At the ML-r2SCAN + SOC level, CsNaTl2Br4 (C2/c) shows a k-linear spin-splitting coefficient of the valence band of 0.0000 eV Å.

According to ML-r2SCAN + SOC, tetragonal Ru2CaO6 (No. 136) has a k-linear spin-splitting coefficient of the valence band of 0.0000 eV Å.

At the ML-r2SCAN + SOC level, Ba3Sb2P (P-62m) shows a k-linear spin-splitting coefficient of the valence band of 0.0594 eV Å.

At the ML-r2SCAN + SOC level, orthorhombic W2Y2O9 (No. 60) shows a k-linear spin-splitting coefficient of the valence band of 0.0000 eV Å.

At the ML-r2SCAN + SOC level, RaSr3Re2H16 (P63/mmc) shows a k-linear spin-splitting coefficient of the valence band of 0.0000 eV Å.

According to ML-r2SCAN + SOC, monoclinic RbCsCl6 (No. 10) has a k-linear spin-splitting coefficient of the valence band of 0.0000 eV Å.

According to ML-r2SCAN + SOC, orthorhombic H4C5N5F2 (No. 33) has a k-linear spin-splitting coefficient of the valence band of 0.0204 eV Å.

At the ML-r2SCAN + SOC level, tetragonal ThAg2F6 (No. 136) shows a k-linear spin-splitting coefficient of the valence band of 0.0000 eV Å.

According to ML-r2SCAN + SOC, Rb3AgBe2F8 (P-3m1) has a k-linear spin-splitting coefficient of the valence band of 0.0000 eV Å.

According to ML-r2SCAN + SOC, Li2SeCl6 (R-3) has a k-linear spin-splitting coefficient of the valence band of 0.0000 eV Å.

At the ML-r2SCAN + SOC level, BaTiV2O8 (C2/c) shows a k-linear spin-splitting coefficient of the valence band of 0.0000 eV Å.

According to ML-r2SCAN + SOC, fergusonite NbCeO4 has a k-linear spin-splitting coefficient of the valence band of 0.0000 eV Å.

At the ML-r2SCAN + SOC level, tetragonal AgBaTeF (No. 129) shows a k-linear spin-splitting coefficient of the valence band of 0.0000 eV Å.

At the ML-r2SCAN + SOC level, orthorhombic CdBe2Te3 (No. 36) shows a k-linear spin-splitting coefficient of the valence band of 0.1378 eV Å.

At the ML-r2SCAN + SOC level, K4LaAs3Cl4F12 (P-42m) shows a k-linear spin-splitting coefficient of the valence band of 0.0617 eV Å.

At the ML-r2SCAN + SOC level, Gd2InScO6 (P21/c) shows a k-linear spin-splitting coefficient of the valence band of 0.0000 eV Å.